Estimates for ideal, clean interfaces

According to ML-predicted r2SCAN+rVV10, Co(0001) on LiCl(001) (rock salt structure) (remark: this method failed a lab check: a work of adhesion's change between two substrates) has an interfacial work of separation of 0.4 J m⁻².

According to ML-predicted r2SCAN+rVV10, P42/mnm MgH2(110) on Cmc21 BaZnF4(010) has an interfacial work of separation of 0.6 J m⁻².

According to ML-predicted r2SCAN+rVV10, tetragonal TiAl3(112)/tetragonal Hf3Si2(110) has an interfacial work of separation of 3.5 J m⁻².

At the ML-predicted r2SCAN+rVV10 level, hexagonal Ta5N6(0001)/trigonal TiS2(0001) (remark: this method failed a lab check: work of separation) shows an interfacial work of separation of 2.4 J m⁻².

At the ML-predicted r2SCAN+rVV10 level, α-MoB(001)/cubic TiRu(100) shows an interfacial work of separation of 5.3 J m⁻².

According to ML-predicted r2SCAN+rVV10, a film of Ga(010) on MgO(110) (remark: this method failed a lab check: a work of adhesion's change between two substrates) has an interfacial work of separation of 1.3 J m⁻².

According to ML-predicted r2SCAN+rVV10, CsCl-type PrCd(100)/cubic LaRu2(111) has an interfacial work of separation of 2.8 J m⁻².

According to ML-predicted r2SCAN+rVV10, cubic FeNi3(100)/orthorhombic SrHfO3(010) (remark: this method failed a lab check: work of separation) has an interfacial work of separation of 1.7 J m⁻².

According to ML-predicted r2SCAN+rVV10, rhombohedral AlF3(10-14)/trigonal GaAsO4(01-12) has an interfacial work of separation of 1.3 J m⁻².

According to ML-predicted r2SCAN+rVV10, Cmcm ZrTe5(010) on Fm-3m LuS(100) has an interfacial work of separation of 0.7 J m⁻².

At the ML-predicted r2SCAN+rVV10 level, hexagonal YGa2(11-20)/cubic LaCd(110) shows an interfacial work of separation of 2.1 J m⁻².

At the ML-predicted r2SCAN+rVV10 level, Pm-3n Nb3Sn(110) on P213 RhSi(110) shows an interfacial work of separation of 4.5 J m⁻².

At the ML-predicted r2SCAN+rVV10 level, a film of Al(111) on C-terminated Ti3AlC(111) (remark: this method has passed no lab check, and failed one on pairs that react) shows an interfacial work of separation of 3.1 J m⁻².

At the ML-predicted r2SCAN+rVV10 level, P42/mnm TiO2(100) on R3c LiTaO3(11-20) shows an interfacial work of separation of 2.6 J m⁻².

At the ML-predicted r2SCAN+rVV10 level, rhombohedral Ni3Se2(10-11)/TaN(11-20) [P-62m] shows an interfacial work of separation of 1 J m⁻².

According to ML-predicted r2SCAN+rVV10, hexagonal Ni3N(0001)/monoclinic TiO(001) has an interfacial work of separation of 3.6 J m⁻².

According to ML-predicted r2SCAN+rVV10, monoclinic Nb6C5(11-1)/hexagonal LiO(0001) (remark: this method failed a lab check: work of separation) has an interfacial work of separation of 6.3 J m⁻².

According to ML-predicted r2SCAN+rVV10, a film of Sr(111) on Ti-terminated Ti2AlC(0001) (remark: this method has passed no lab check, and failed one on pairs that react) has an interfacial work of separation of 1.9 J m⁻².

At the ML-predicted r2SCAN+rVV10 level, cubic LaSb(100)/cubic BaMoO3(100) shows an interfacial work of separation of 1.4 J m⁻².

At the ML-predicted r2SCAN+rVV10 level, Fm-3m Pt(100) on P4/nmm BiOCl(001) (remark: this method failed a lab check: work of separation) shows an interfacial work of separation of 0.7 J m⁻².

According to ML-predicted r2SCAN+rVV10, rhombohedral La4Ti3O12(01-12)/cubic Rb2S(111) has an interfacial work of separation of 1 J m⁻².

According to ML-predicted r2SCAN+rVV10, C49 ZrSi2(010)/orthorhombic FeAl3Si2(001) has an interfacial work of separation of 3 J m⁻².

According to ML-predicted r2SCAN+rVV10, hexagonal Re(10-10)/α-Ti3AlC2(0001) has an interfacial work of separation of 5.4 J m⁻².

According to ML-predicted r2SCAN+rVV10, L12 ThRh3(100)/cubic ZrRh3(110) has an interfacial work of separation of 4.8 J m⁻².

At the ML-predicted r2SCAN+rVV10 level, a film of CoAl(110) on HfC(110) (remark: this method has passed no lab check, and failed one on pairs that react) shows an interfacial work of separation of 4 J m⁻².

According to ML-predicted r2SCAN+rVV10, cubic Mo3Si(111)/fcc Pd(111) has an interfacial work of separation of 4.6 J m⁻².

According to ML-predicted r2SCAN+rVV10, cubic ZrN(100)/orthorhombic IrSi(101) has an interfacial work of separation of 2.5 J m⁻².

According to ML-predicted r2SCAN+rVV10, monoclinic Sr2Ru3O10(100)/hexagonal Pd2Si(0001) has an interfacial work of separation of 1.8 J m⁻².

According to ML-predicted r2SCAN+rVV10, orthorhombic CsCuO(110)/trigonal CaI2(0001) has an interfacial work of separation of 0.2 J m⁻².

According to ML-predicted r2SCAN+rVV10, Pm-3m MgAg(100) on Pbca ZnAs(100) (remark: this method failed a lab check: work of separation) has an interfacial work of separation of 1.3 J m⁻².

According to ML-predicted r2SCAN+rVV10, Im-3m Ta(110) on C2/m Gd3BiO3(20-1) (remark: this method failed a lab check: work of separation) has an interfacial work of separation of 2.9 J m⁻².

According to ML-predicted r2SCAN+rVV10, a film of Ti(0001) on TaN-terminated tungsten carbide-type TaN(10−11) (remark: this method has passed no lab check, and failed one on pairs that react) has an interfacial work of separation of 4.9 J m⁻².